crystal  symmetry  system  functional  remark  result
rhombohedral Bi2MgS4  R-3m, no. 166  H interstitial, growth conditions giving the lowest defect formation energy  ML-r2SCAN+rVV10 with HSE06 band edges  further charges may be stable  formation energy (E_F = E_g/2) 0.98 eV
tetragonal K8Ta2O9  I-42m, no. 121  Ta on the K site, growth conditions giving the lowest defect formation energy  ML-r2SCAN with HSE06 band edges  further charges may be stable  formation energy (E_F = E_g/2) 1.73 eV
triclinic CrTa2O5N  P1, no. 1  Nb atom occupying a N lattice site, growth conditions giving the lowest defect formation energy  ML-r2SCAN with HSE06 band edges  further charges may be stable  formation energy (E_F = E_g/2) 2.99 eV
Ti3Ru4Sb2  R3m  O on Sb's site, in the growth that favours it most  ML-r2SCAN with HSE06 band edges  further charges may be stable  formation energy (E_F = E_g/2) 4.95 eV
monoclinic LiCaGaTe3  Cm, no. 8  Al atom occupying a Ca lattice site, growth conditions giving the lowest defect formation energy  ML-r2SCAN+rVV10 with HSE06 band edges  further charges may be stable  formation energy (E_F = E_g/2) 0.72 eV
Y2MgSiO6  P21/c  interstitial Cu  an ML model of the study of a defect (r2SCAN, against HSE06's band edges, with one trapped carrier's self-interaction removed)  further charges may be stable  defect formation energy (DFE) with E_F at the center of the band gap, under defect-favoring growth conditions 5.60 eV
TiSnO4  P-1  O vacancy, in the growth that favours it most  ML-r2SCAN with HSE06 band edges  further charges may be stable  formation energy (E_F = E_g/2) 0.03 eV
tetragonal ZnSnAs2  I-42d, no. 122  As vacancy, growth conditions giving the lowest defect formation energy  ML-r2SCAN with HSE06 band edges  further charges may be stable  formation energy (E_F = E_g/2) 1.43 eV
monoclinic AgAuGeSe3  Cc, no. 9  Ag on the Au site, growth conditions giving the lowest defect formation energy  ML-r2SCAN with HSE06 band edges  further charges may be stable  formation energy (E_F = E_g/2) 0.02 eV
tetragonal HgBeTe2  I-42d, no. 122  Hg on the Te site, growth conditions giving the lowest defect formation energy  ML-r2SCAN+rVV10 with HSE06 band edges  further charges may be stable  formation energy (E_F = E_g/2) 1.99 eV
hexagonal CuScO2  P63/mmc, no. 194  Co atom occupying a Cu lattice site, growth conditions giving the lowest defect formation energy  ML-r2SCAN with HSE06 band edges  further charges may be stable  formation energy (E_F = E_g/2) 1.49 eV
hexagonal WMoS4  P-6m2, no. 187  W vacancy, growth conditions giving the lowest defect formation energy  ML-r2SCAN+rVV10 with HSE06 band edges  further charges may be stable  formation energy (E_F = E_g/2) 3.91 eV
Ba8HfTi7O24  I4/mmm  La on Ba's site  an ML model of the study of a defect (r2SCAN, against HSE06's band edges)  further charges may be stable  defect formation energy (DFE) with E_F at the center of the band gap, under defect-favoring growth conditions -1.69 eV
monoclinic BeP2  C2/c, no. 15  Si atom occupying a P lattice site  an ML model of the study of a defect (r2SCAN, against HSE06's band edges)  further charges may be stable  defect formation energy (DFE) with E_F at the center of the band gap, under defect-favoring growth conditions 1.56 eV
tetragonal Pb2ZrTiO6  I4mm, no. 107  Te atom occupying a Pb lattice site  an ML model of the study of a defect (r2SCAN, against HSE06's band edges)  further charges may be stable  defect formation energy (DFE) with E_F at the center of the band gap, under defect-favoring growth conditions 0.76 eV
Ca3CdSe4  Pm-3m  Ca on Se's site, in the growth that favours it most  ML-r2SCAN+rVV10 with HSE06 band edges  further charges may be stable  formation energy (E_F = E_g/2) 2.21 eV
rhombohedral GaAl7O12  R-3, no. 148  H interstitial  an ML model of the study of a defect (r2SCAN, against HSE06's band edges)  further charges may be stable  defect formation energy (DFE) with E_F at the center of the band gap, under defect-favoring growth conditions 2.02 eV
monoclinic AgBiTeMoSe3  C2, no. 5  H interstitial  an ML model of the study of a defect (r2SCAN, against HSE06's band edges)  further charges may be stable  defect formation energy (DFE) with E_F at the center of the band gap, under defect-favoring growth conditions 1.11 eV
trigonal BaCa2O3  P-3m1, no. 164  N atom occupying an O lattice site, growth conditions giving the lowest defect formation energy  ML-r2SCAN with HSE06 band edges  further charges may be stable  formation energy (E_F = E_g/2) 1.37 eV
orthorhombic Sc2OSe2  Immm, no. 71  interstitial Sc, growth conditions giving the lowest defect formation energy  ML-r2SCAN+rVV10 with HSE06 band edges  further charges may be stable  formation energy (E_F = E_g/2) 0.37 eV
monoclinic BaSi(PO4)2  C2/m, no. 12  Tl atom occupying a Ba lattice site, growth conditions giving the lowest defect formation energy  ML-r2SCAN with HSE06 band edges  further charges may be stable  formation energy (E_F = E_g/2) 0.31 eV
monoclinic NaCaSiO3(OH)  P21, no. 4  Pd atom occupying a Ca lattice site, growth conditions giving the lowest defect formation energy  ML-r2SCAN with HSE06 band edges  further charges may be stable  formation energy (E_F = E_g/2) 1.76 eV
cubic CdTe  F-43m, no. 216  Sb atom occupying a Te lattice site, growth conditions giving the lowest defect formation energy  ML-r2SCAN+rVV10 with HSE06 band edges  further charges may be stable  formation energy (E_F = E_g/2) 0.61 eV
Cu2HgSiTe3O  Cm  interstitial Cu  an ML model of the study of a defect (r2SCAN+rVV10, against HSE06's band edges)  further charges may be stable  defect formation energy (DFE) with E_F at the center of the band gap, under defect-favoring growth conditions 0.86 eV